According to ML-RPBE, the AuIrNp(013) surface (Imma) has an energy of hydrogen adsorption with the revised Perdew–Burke–Ernzerhof (RPBE) functional of -0.53 eV.

According to ML-r2SCAN+rVV10, Ta4AgSe2 (Fmm2) has a modulus of rigidity of 43.7 GPa.

According to ML-r2SCAN with HSE06's shift, glassy tin-germanium-arsenic (62 at.% Sn, 22 at.% Ge and 16 at.% As) (remark: a learned potential made the glass; this method failed a lab check) has an estimated Tauc band gap of 0.27 eV.

At the ML-DFT-r2SCAN level, Cs4PaS12U3 (Im-3m) shows an effective hole mass of 0.77 m0.

According to ML-r2SCAN+U and HSE06, CrO24Zr11 (P1) has an ε_∞ of 4.74.

According to ML-DFT-r2SCAN, the B–W exchange defect in B2O12W3 (Pbcn) (charge: 0) has an energy cost of swapping two nearby atoms of 3.35 eV.

At the ML-DFT-r2SCAN level, Pt3Co on an amorphous SiO2 substrate (remark: a learned potential made the glass) shows a work per unit area to separate the interface without relaxation of 0.49 J/m2.

According to ML-r2SCAN+rVV10 with HSE06 band edges, ML PtSe2 in contact with Rh (111) (remark: this method failed a lab check) has a Schottky barrier to the conduction band of 1.17 eV.

According to ML-DFT-HSE06, tin incorporated on the bismuth sublattice in Bi2STe2 (R-3m) (remark: further charges may be stable) has an ε(−1/0) − E_v of 0.22 eV.

According to ML-DFT-r2SCAN, the ordered Sn0.5Ge0.25Si0.25(01-12) surface (P3) has a surface formation energy of 0.87 J/m2.

According to ML-r2SCAN+rVV10, the Cl12Rb4SbTl(103) surface (I41/amd) (from the bulk band edges) has an E_vac − E_VBM of 6.72 eV.

According to ML-HSE06+SOC, the AlSb0.1875As0.8125–Al0.875Ga0.125P0.625Sb0.375 heterointerface, pseudomorphic on InP(001) (remark: this method failed a lab check) has a CBM of Al0.875Ga0.125P0.625Sb0.375 relative to AlAs0.8125Sb0.1875 of -0.10 eV.

According to ML-DFT-r2SCAN, glassy tantalum-cobalt-tungsten-boron (46 at.% Ta, 23 at.% Co, 11 at.% W and 20 at.% B) (remark: a learned potential made the glass; the modulus is about 15% above a fully relaxed glass's) has a Young's modulus of 206 GPa.

At the ML-HSE06+SOC level, Al0.625Ga0.375As0.6875P0.3125/Hg0.375Cd0.625S0.0625Se0.9375 on GaAs(001) (remark: this method failed a lab check) shows a CBM of Hg0.375Cd0.625S0.0625Se0.9375 relative to Al0.625Ga0.375As0.6875P0.3125 of -1.22 eV.

At the ML-r2SCAN with HSE06 band edges level, interstitial C in ZnCN2 (P63/mmc) (remark: further charges may be stable) shows an ε(0/+1) − E_v of 1.51 eV.

At the ML-r2SCAN with HSE06 band edges level, chlorine incorporated on the oxygen sublattice in SrSnO3 (strontium tin oxide) (I4/mcm) (remark: further charges may be stable) shows an ε(0/+1) − E_v of 3.47 eV.

At the ML-DFT-r2SCAN level, the InPdSb(100) surface (F-43m) shows a work function of 4.41 eV.

According to ML-DFT-r2SCAN, crystalline MoTiN2 on an amorphous ZrO2 substrate (remark: a learned potential made the glass) has a work per unit area to separate the interface without relaxation of 2.13 J/m2.

According to ML-DFT-r2SCAN, C3TiV2 (I4/mmm) has a modulus of rigidity of 222 GPa.

At the ML-DFT-r2SCAN level, the B4Ta3Ti(001) surface (Cm) shows a surface formation energy of 3.60 J/m2.

At the ML-r2SCAN+D3 level, germanium-selenium-sulfur glass (23 at.% Ge, 61 at.% Se and 16 at.% S) (remark: a learned potential made the glass) shows an E_form of -0.13 eV atom⁻¹.

At the ML-r2SCAN+rVV10 with HSE06 band edges level, a hexagonal Ta4AlC3 (0001) contact on cubic SiC2N4 (111) (remark: this method failed a lab check) shows a Schottky barrier to the conduction band of 2.73 eV.

At the ML-DFT-r2SCAN level, the AgGa3(310) surface (Pm-3m) shows a work function of 4.24 eV.

According to ML-HSE06+SOC, the Al0.5In0.5As–In0.3125Al0.6875As0.25Sb0.75 heterointerface, pseudomorphic on GaSb(001) (remark: this method failed a lab check) has a CBM of In0.3125Al0.6875As0.25Sb0.75 relative to In0.5Al0.5As of 0.71 eV.